# Properties predicted by machine learning for materials that may not exist (not simulated directly)

ML-r²SCAN run on interface between crystalline CuNbN2 and amorphous Al2O3 (remark: a learned potential made the glass; this method failed a lab check) finished: EWF = 4.18 eV
ML-HSE06 run on VSi23O48 (No. 5) finished: optical dielectric constant = 2.34
ML-r2SCAN+rVV10 run on BaSc2S4 (No. 63) finished: ΔEf = -2.31 eV per atom
ML-r2SCAN+rVV10 run on TiO2(110) surface (No. 15) finished: surface energy γ = 0.85 J/m^2
ML-r²SCAN run on CuIrO2(20-1) surface (No. 12) finished: ionization energy = 4.97 eV
ML-r2SCAN+U run on Nd3HoO6 (No. 148) (remark: without LO-TO splitting) finished: maximum zone-center phonon frequency (no LO-TO splitting) = 589 cm-1
ML-r²SCAN run on La9Cu2Ge7Sb7(01-12) surface (No. 156) finished: surface energy γ = 0.80 J/m^2
ML-RPBE run on ScHf5S6(131) surface (No. 12) finished: RPBE-calculated carbon adsorption energy ΔE_C* = 2.22 eV
ML-LDA run on Lu6Ti6Te2Se4O15 (No. 205) finished: optical dielectric constant = 7.18
ML-r²SCAN run on ScPb (No. 141), neutral scandium vacancy defect, Sc-rich finished: formation energy E_f = 1.55 eV
ML-r²SCAN run on Sr3Pd2 (R-3) finished: ΔEf = -0.52 eV per atom
an ML model of a dielectric-dependent hybrid+SOC run on SrHfO3/K0.5Ag0.5Ta0.5Nb0.5O3, pseudomorphic on BiAl0.25Sc0.75O3(001) (remark: this method failed a lab check) finished: barrier height for holes going from SrHfO3 to K0.5Ag0.5Ta0.5Nb0.5O3 = -0.70 eV
ML-r2SCAN+rVV10 run on Ba2Y3Se6 (No. 12) finished: plasma frequency = 2.57 eV
ML-r²SCAN run on PaHS2 (No. 160) finished: optical dielectric constant = 8.4
ML-HSE06 run on CaCoCuBi2O7 (P21/c) finished: estimated energy band gap = 1.31 eV
ML-r2SCAN+rVV10 with HSE06 band edges run on cubic LaMg2(100) deposited on rhombohedral LiNbO3(11-20) (remark: this method failed a lab check) finished: Schottky barrier height for electrons = 0.40 eV
ML-r²SCAN run on Cs2PbTe2 (No. 72), temperature: 300 finished: directionally averaged lattice thermal conductivity κl at 300 K for a monoisotopic composition (Peierls–Boltzmann equation, r2SCAN) = 0.322 W/mK
ML-r²SCAN run on Ba14Y8ScAg28Sb21Pt2 (I4/mmm) finished: plasma frequency = 1.68 eV
ML-r²SCAN run on BaSiTeS2 (No. 62) finished: elastic shear modulus = 15.8 GPa
ML-r²SCAN run on Na3InP2 (No. 14) finished: directionally averaged lattice thermal conductivity κl at 300 K for a monoisotopic composition (Peierls–Boltzmann equation, r2SCAN) = 0.94 W/mK
ML-r2SCAN+rVV10 run on Tl(0001)/4H-structured SiC(11−20) (remark: this method failed a lab check) finished: work of interfacial separation per unit area = 1.23 J/m^2
ML-r²SCAN run on GaNi5SbPd5Se3 (P1), (01-1) surface finished: surface energy γ = 0.82 J/m^2
ML-r2SCAN+rVV10 with HSE06 band edges run on cubic ZnS(111)B grown on hexagonal WSe2(0001) finished: barrier height for holes going from ZnS to WSe2 = -0.33 eV
ML-r²SCAN run on PdCu6Y (P4/mmm) finished: estimated energy band gap = 0.00 eV
ML-HSE06 run on NaSrLaWO6 (No. 7) finished: estimated energy band gap = 4.83 eV
ML-r2SCAN+rVV10 run on InSc3Te6 (R3m) finished: ΔEf = -1.14 eV per atom
ML-r2SCAN+rVV10 run on BL BiO2 (remark: this method failed a lab check) finished: separation work = 0.498 J/m^2
ML-r2SCAN with HSE06 band edges run on ZnTiO3 (R3c), Al on Zn's site, in the growth that favours it most (remark: further charges may be stable) finished: energy of defect formation with the Fermi level at the gap centre = -0.66 eV
ML-RPBE run on WIr6In5 (Cmmm), (010) surface finished: RPBE-calculated hydrogen adsorption energy ΔE_H* = -0.33 eV
ML-HSE06 run on Na3Si2B6 (No. 164), boron interstitial (remark: further charges may be stable) finished: (1+/0) thermodynamic transition level above the valence band edge = 0.98 eV
ML-r2SCAN with HSE06 band edges run on ZnO(000-1) covered by LaSe (remark: this method failed a lab check) finished: Schottky barrier height for electrons = 0.32 eV
ML-r²SCAN run on MnAlBO5 (No. 129), neutral aluminum vacancy defect, Al-rich finished: formation energy E_f = 12.30 eV